Estimates, from a fitted model

# ML-estimated lattice constant a [angstroms]; ML-estimated modulus of rigidity [GPa]; ML-estimated energy of formation [eV/atom]
LiPNi (P4/nmm) 3.994 42.2 -0.68
CoGdBaO4 (I4/mmm) 3.940 61 -2.8
TbPtP (P-6m2) 4.208 54 -1.4
Rb2KSiF7 (P4/mbm) 8.40 14.0 -3.3
CuLiK2S6 (Fm-3m) 9.35 11.7 -0.79
ZrCu2O4 (P4_122) 7.09 57 -2.1
LaSr2Fe3O8 (P4/mmm) 3.800 72 -2.6
Rh2MoPd (P63/mmc) 3.910 116 -0.18